Estimates, from a fitted model

# ML-estimated polycrystalline bulk modulus [GPa]; ML-estimated formation enthalpy [eV/at.]
CaPdPt2O6: 187, -1.3
BAlTiZr: 127, -0.64
magnesium calcium copper oxide Mg0.215Ca0.6477Cu0.1143O: 122, -2.9
K2Ga2In2Si4Se15: 26.5, -0.8
Ag3ScF6: 58, -2.4
TbTeF: 64, -2.8
molybdenum tungsten telluride Mo0.2W1.8Te4: 35.3, -0.15
Cr-Pd-Ni compound CrPdNi: 177, -0.04
Nb-Mo compound Nb0.45Mo0.55: 221, -0.12
Sr2AlOsO6 (Fm-3m): 172, -2.7
sodium gadolinium antimonide NaGdSb: 42.0, -0.9
tantalum silicide Ta15Si26: 196, -0.49
lanthanum tin oxide La6Sn5O15: 69, -2.9
Ce-Ni-In compound CeNiIn5: 74, -0.40
Gd3Co4Ge6: 116, -0.63
GdMo2: 131, 0.01
V2P4O15: 32.2, -2.4
Si3As: 66, -0.08
Sr(ScGe)2: 62, -0.8
SbRh3: 204, -0.33
Ho2C2O7: 122, -2.8
ruthenium praseodymium silicide Ru4PrSi4: 177, -0.74
SrNdScCoO5: 139, -3.1
MoSeO6: 32.2, -1.3